Estimates, from a fitted model

# ML-estimated index of refraction; ML-estimated total thermal conductivity [W/(m K)]; ML-estimated bandgap [eV]
O2H8TeCl6 | 1.70, 0.89, 3.8
CuH4Cl2S2 | 1.92, 1.36, 2.8
K2Be2(SO4)3 | 1.51, 2.11, 7.9
Rb2Zn2Cr3O12 | 1.88, 1.68, 2.2
TlIBr2 | 2.30, 0.429, 2.0
Nd2MgPtO6 | 2.20, 3.31, 2.5
F2 | 1.41, 2.33, 6.1
Rb2Ca2N3O12 | 1.54, 1.48, 4.4
BaSb2F12 | 1.41, 1.37, 6.8
Cs3GdCl6 | 1.57, 0.78, 5.8
Na2Zn2(SO4)3 | 1.60, 1.95, 6.4
Ga0.85Al0.15P (space group F-43m) | 3.03, 28.0, 2.3
NdHo2ScO6 | 2.06, 1.97, 5.3
Fe2GeO5 | 2.22, 6.9, 2.4
Cs4AlInW2F18 | 1.48, 0.95, 2.6
Ba3Li12Nd5FeO18 | 1.98, 1.93, 3.2
CsIO2 | 1.76, 1.16, 2.9
K2Mg1.8Ta0.2S3O12 | 1.54, 1.99, 5.7
Sn0.9372Ge0.0598Se | 4.49, 1.11, 0.8
K2BH4BrO4 | 1.53, 1.27, 5.9
BaMn2O2F2 | 1.77, 2.53, 3.9
CsLuRuO4 | 2.26, 1.82, 0.8
Co(HSe)2 | 2.48, 3.61, 2.0
Li3Lu0.95V0.05Si2O7 | 1.64, 3.32, 4.5
RbLiTeO4 | 1.63, 1.93, 3.9
Li0.25Ag0.75InS2 | 2.51, 1.03, 2.0
ZnOs2MoO8 | 2.64, 4.89, 0.71
RbMnPO5 | 1.87, 2.34, 1.8
Na0.5K0.5BrO3 | 1.61, 1.24, 5.6
Ca5Ga6O14 | 1.78, 5.4, 4.8
Ca2NiGe2O7 | 1.76, 2.77, 4.1
SrGa2SnO6 | 1.85, 3.65, 4.1